Within ML-r²SCAN, tetragonal La-Pd-Zn compound LaPd8Zn4 in I4/mmm, #139 is found to have a ρλ along the worst axis of 19.2 ×10⁻¹⁶ Ω m². Within ML-r²SCAN, rhombohedral Sc-Ag-Zn-Al compound Sc4Ag2ZnAl in R-3m, #166 is found to have a ρλ along the worst axis of 14.6 ×10⁻¹⁶ Ω m². Within ML-r²SCAN, tetragonal chromium gadolinium antimonide CrGd6Sb in P4/mmm, #123 is found to have a ρλ along the worst axis of 44.9 ×10⁻¹⁶ Ω m². tetragonal V-Ni-Ca compound V3Ni2Ca in P4/mmm, #123 was studied in ML-r²SCAN, where its ρλ along the worst axis equals 37.7 ×10⁻¹⁶ Ω m². orthorhombic Ba-Ag-Ga compound BaAg2Ga5 in Immm, #71 was studied in ML-r²SCAN, where its ρλ along the worst axis equals 21.4 ×10⁻¹⁶ Ω m². Within ML-r²SCAN, tetragonal Al-Zn-Rh-W compound Al5Zn5Rh6W4 in P4/mmm, #123 is found to have a ρλ along the worst axis of 43.8 ×10⁻¹⁶ Ω m². Within ML-r²SCAN, Sc6Ir5Al in Immm is found to have a ρλ along the worst axis of 42.9 ×10⁻¹⁶ Ω m². tetragonal GaGeTe4 in I-4, #82 was studied in ML-r2SCAN+rVV10, where its ρλ along the worst axis equals 27.9 ×10⁻¹⁶ Ω m². tetragonal Fe-Ru-Zn-Al compound FeRu4ZnAl2 in P4/mmm, #123 was studied in ML-r²SCAN, where its ρλ along the worst axis equals 14.1 ×10⁻¹⁶ Ω m². Within ML-r²SCAN, hexagonal Hf-Cu-Ga compound Hf4CuGa in P63/m, #176 is found to have a ρλ along the worst axis of 28.1 ×10⁻¹⁶ Ω m². Within ML-r²SCAN, RhPdBi2 in P-3m1 is found to have a ρλ along the worst axis of 12.6 ×10⁻¹⁶ Ω m². La8AlFe3Ru4 in P21/m was studied in ML-r²SCAN, where its ρλ along the worst axis equals 60 ×10⁻¹⁶ Ω m². Within ML-r²SCAN, Mg2Nb3Ge2AuS6O4 in I-42m is found to have a ρλ along the worst axis of 579 ×10⁻¹⁶ Ω m². monoclinic chromium manganese aluminum boride Cr4Mn2Al3B3 in C2/c, #15 was studied in ML-r²SCAN, where its ρλ along the worst axis equals 85 ×10⁻¹⁶ Ω m². Within ML-r²SCAN, orthorhombic Nb-Al compound NbAl in Cmcm, #63 is found to have a ρλ along the worst axis of 22.9 ×10⁻¹⁶ Ω m². Within ML-r²SCAN, tetragonal Mn-Pd compound Mn2Pd5 in P4/mbm, #127 is found to have a ρλ along the worst axis of 21.0 ×10⁻¹⁶ Ω m².